A fitted model's guesses for materials that may not exist:

ML-r2SCAN run on Ba6MgGa2 (No. 71) finished: plasma frequency = 1.36 eV
ML-r2SCAN run on Fe5CrRu2 (No. 139) finished: plasma frequency = 4.16 eV
ML-r2SCAN run on Ba3Pd2Au3 (No. 63) finished: plasma frequency = 2.39 eV
ML-r²SCAN+rVV10 run on Ba4Sr4Ti3Au3 (No. 166) finished: plasma frequency = 1.45 eV
ML-r2SCAN run on ScNbSn (P4/nmm) finished: plasma frequency = 3.31 eV
ML-r2SCAN run on YScBr4Sn2 (No. 166) finished: plasma frequency = 2.65 eV
ML-r2SCAN run on SrRh2B3 (No. 139) finished: plasma frequency = 3.32 eV
ML-r2SCAN run on SrPt2Ga (No. 194) finished: plasma frequency = 5.07 eV
ML-r²SCAN+rVV10 run on ScHf3Te8 (R-3m) finished: plasma frequency = 2.40 eV
ML-r2SCAN run on ScAg8Zn2 (No. 123) finished: plasma frequency = 5.14 eV
ML-r2SCAN run on Y2PdPt3Fe2 (No. 156) finished: plasma frequency = 3.44 eV
ML-r2SCAN run on Mg32Si15B (No. 229) finished: plasma frequency = 2.34 eV
ML-r2SCAN run on IrV4B6 (No. 65) finished: r2SCAN plasma frequency = 3.49 eV
ML-r2SCAN run on Co2IrAl (No. 119) finished: plasma frequency = 5.34 eV
ML-r²SCAN+rVV10 run on Pb6As2PI3 (C2/m) finished: plasma frequency = 0.57 eV
ML-r2SCAN run on Hf2Cr2Ge2C (No. 12) finished: plasma frequency = 2.33 eV
ML-r²SCAN+rVV10 run on Ni2Bi3 (No. 167) finished: plasma frequency = 3.99 eV
ML-r²SCAN+rVV10 run on La3As4 (No. 11) finished: plasma frequency = 2.52 eV
ML-r²SCAN+rVV10 run on Li3Br4 (No. 141) finished: plasma frequency = 2.29 eV
ML-r2SCAN run on Mg4Al5Sn5Pd6 (No. 36) finished: plasma frequency = 3.99 eV
ML-r²SCAN+rVV10 run on BaSrGa (No. 107) finished: plasma frequency = 3.23 eV
ML-r2SCAN run on Ca3Ag3SbAu8 (R3m) finished: plasma frequency = 3.83 eV
ML-r2SCAN run on La6MnSn9Ir2N3 (I-4m2) finished: plasma frequency = 2.22 eV
ML-r2SCAN run on HfMg3Zr9V6Rh2 (P4/mmm) finished: plasma frequency = 2.15 eV